Mn (space group I-43m), Mg in dilute solid solution by ML-r2SCAN meta-GGA -> solution energy relative to the elemental solute 0.16 eV
melt-quenched amorphous Se-Ta-Ge (18 at.% Ta and 7 at.% Ge, balance Se) by ML-r2SCAN meta-GGA (remark: a learned potential made the glass) -> static dielectric constant ε0 12.1
melt-quenched amorphous BSiON (23.6 at.% B, 18.5 at.% Si, 29 at.% O and 29 at.% N) by ML-r²SCAN+rVV10 (remark: a learned potential made the glass) -> elastic modulus (E) 101 GPa
Sc2SiTe4 (space group C2/m) by ML-r2SCAN meta-GGA -> εs 54.7